Estimated by a model fitted to DFT

estimated r²SCAN+rVV10 predicts that P42/mnm TiO2(100) on I4/mcm SrS2(001) has a work per unit area to separate the interface into two free surfaces of 0.88 J/m².

estimated r²SCAN+rVV10 gives fcc Cu(110)/tetragonal CuBSe2(101) (remark: this method failed a lab check: work of separation) a work per unit area to separate the interface into two free surfaces of 1.88 J/m².